Machine-learning estimates, not calculations

TlF(001) (Pbcm)/BaSiO₃(001) (P2₁2₁2₁) interface
functional: ML-predicted r²SCAN+rVV10
work per unit area to separate the interface into two free surfaces: 0.5 J/m^2

MgTe(112̄0) (P6₃mc)/CaCO₃(101̄4) (R3̄c) interface
functional: ML-predicted r²SCAN+rVV10
work per unit area to separate the interface into two free surfaces: 0.42 J/m^2

RbNdSe₂(0001) (R3̄m)/YTaO₄(010) (P2/c) interface
functional: ML-predicted r²SCAN+rVV10
work per unit area to separate the interface into two free surfaces: 0.28 J/m^2

Ba(110) on Si3N4(10−10) (β-silicon nitride structure)
functional: ML-predicted r²SCAN+rVV10
remark: this method failed its lab check
reversible work per unit area to separate the interface into two free surfaces: 1.43 J/m^2

Rh(111) (Fm3̄m)/Ba₃MgNb₂O₉(011̄1) (P3̄m1) interface
functional: ML-predicted r²SCAN+rVV10
remark: this method failed a lab check: work of separation
work per unit area to separate the interface into two free surfaces: 1.59 J/m^2

LiGa(111) (Fd3̄m)/NbGa₃(112) (I4/mmm) interface
functional: ML-predicted r²SCAN+rVV10
work per unit area to separate the interface into two free surfaces: 1.48 J/m^2

ZrTe₃(001) (P2₁/m)/CaCl₂(010) (Pnnm) interface
functional: ML-predicted r²SCAN+rVV10
remark: this method failed a lab check: work of separation
work per unit area to separate the interface into two free surfaces: 0.29 J/m^2

MgAg(111) (Pm3̄m)/LaCuOS(001) (P4/nmm) interface
functional: ML-predicted r²SCAN+rVV10
remark: this method failed a lab check: work of separation
work per unit area to separate the interface into two free surfaces: 1.89 J/m^2

Fm-3m TaN(100) on Pm-3m YbIn(110)
functional: ML-predicted r²SCAN+rVV10
work per unit area to separate the interface into two free surfaces: 2.01 J/m^2

TaAs(001) (I4₁md)/Rb₂Se(111) (Fm3̄m) interface
functional: ML-predicted r²SCAN+rVV10
remark: this method failed a lab check: work of separation
work per unit area to separate the interface into two free surfaces: 0.64 J/m^2

P4/mcc TaTe4(100) on P63/mmc Mg(10-10)
functional: ML-predicted r²SCAN+rVV10
work per unit area to separate the interface into two free surfaces: 0.98 J/m^2

HoTl(110) (Pm3̄m)/KBr(110) (Fm3̄m) interface
functional: ML-predicted r²SCAN+rVV10
remark: this method failed a lab check: work of separation
work per unit area to separate the interface into two free surfaces: 0.55 J/m^2

Fm-3m Al(111) on P21/m TiS3(001)
functional: ML-predicted r²SCAN+rVV10
remark: this method failed a lab check: work of separation
work per unit area to separate the interface into two free surfaces: 0.82 J/m^2

WC(101̄0) (P6̄m2)/NaRhO₂(101̄4) (R3̄m) interface
functional: ML-predicted r²SCAN+rVV10
remark: this method failed a lab check: work of separation
work per unit area to separate the interface into two free surfaces: 2.14 J/m^2

TiIr₃(100) (Pm3̄m)/NaBr(100) (Fm3̄m) interface
functional: ML-predicted r²SCAN+rVV10
remark: this method failed a lab check: work of separation
work per unit area to separate the interface into two free surfaces: 0.48 J/m^2

P63/mcm Y5Ge3(0001) on P-3m1 Sb2Te(0001)
functional: ML-predicted r²SCAN+rVV10
work per unit area to separate the interface into two free surfaces: 2.24 J/m^2